The numbers that follow are not calculations or measurements: all are machine-learned estimates of what the specified method would give. Some random noise has been added.

For the interfacial work of separation of the Au(111)/C40-type TaSi2(10-11) boundary decorated with a sheet density of 1.1e15 Cl atoms per cm² (remark: this method has passed no lab check, and failed one on pairs that react), estimated r2SCAN+rVV10 yields 0.5 J/m².
When an interface holding H at a coverage of 0.54 ML between Cu(001) and rock salt-type ZrN(001) (remark: not checked against measurements) is treated with estimated r2SCAN, the impurity-modified work of separation is 1.1 J/m².
With the estimated r2SCAN functional, the segregation energy (dopant energy at the best interface site minus that inside the semiconductor) for the Ag interstitial at the interface that Si(001) forms with amorphous Zr0.9Al0.1O1.95 (remark: an idealized interface; a learned potential made the glass) works out to -1.3 eV.
The dopant segregation energy for Zn occupying one Si site located at the Si(110)/TaV2 (relaxed from COD 1527465) boundary (remark: an idealized interface), according to estimated r2SCAN, is about -1.7 eV.
With the estimated r2SCAN functional, the interface segregation energy (lowest-energy interface site minus semiconductor bulk site) for a substitutional Be atom sitting between the Yb film and the Si(110) surface (remark: an idealized interface) works out to -2.0 eV.
In the estimated HSE06 description of H at an interstitial site next to substitutional Ca on the W site in bulk 2H-WSe2, the binding energy (drop in energy from two distant neutral defects to one neutral pair) is about 1.25 eV.
Estimated r2SCAN+rVV10 predicts the interfacial work of separation (both surfaces relaxed, impurity retained by the one that binds it more strongly) for an interface holding Ti at a coverage of 1 ML between In(101) and polar orthorhombic hafnia-type HfO2(100) (remark: this method failed a lab check: a work of adhesion's change between two substrates) to be 2.2 J/m2.
The estimated r2SCAN functional places the segregation energy (best interface site versus semiconductor bulk, negative values favour pile-up) for the V3Ir/Si(001) interface with the N_i defect (remark: an idealized interface) at about -2.3 eV.
We consider substitutional Ga where SrGe meets Si(110) (remark: an idealized interface), for which the estimated r2SCAN energy of segregation (dopant at the optimal interface site minus dopant in the semiconductor) is about -0.6 eV.
The estimated HSE06 data give the pairing energy (isolated neutral defects minus neutral pair, positive if bound) for germanium with a single Fe interstitial sitting right next to Cd occupying one Ge site as about 1.59 eV.
We consider Pd(001)/rutile-type SnO2(101) with 0.55 ML of B between film and substrate (remark: not checked against measurements), for which the estimated r2SCAN interfacial work of separation is about 1.56 J/m2.
The interface segregation energy (lowest-energy interface site minus semiconductor bulk site) obtained with estimated r2SCAN for a single Pd interstitial sitting between the ScIr2 (relaxed from COD 2310175) film and the Ge(111) surface (remark: an idealized interface) is -2.7 eV.
Estimated r2SCAN+rVV10 film-substrate work of separation (including relaxation, with the impurity remaining on the surface where it is more stable) for a layer of CuZn(110) on a substrate of Zr-ended 211 MAX-type Zr2SnC(0001) with C impurities at 1.0e15 cm⁻² sandwiched between them (remark: this method has passed no lab check, and failed one on pairs that react): 2.9 J/m2.
Turning to the Al_Ge substitutional defect placed at the Bi-on-Ge(001) interface (remark: an idealized interface), the estimated r2SCAN segregation energy per dopant atom amounts to -0.6 eV.
Based on estimated r2SCAN, the interface segregation energy (lowest-energy interface site minus semiconductor bulk site) for S at an interstitial site at the plane of contact between Hf5Ge3 and Si(110) (remark: an idealized interface) is estimated at about -2.31 eV.
As for a single Zr interstitial paired with C at a site normally held by S at nearest-neighbour distance in MoS2 (P63/mmc), the binding energy (drop in energy from two distant neutral defects to one neutral pair) with estimated HSE06 comes out at about 3.1 eV.
